Rough figures, taken from calculations and perturbed at random

With approximate HSE06, we obtain for the +2 state of S_N bound to a nearest-neighbour N vacancy in AlN (wurtzite) (remark: The guest and the vacancy have formal charges of one sign, so they may repel, and be kept together only by the definition) a migration barrier (within the (0 0 1) plane) of 4.67 eV.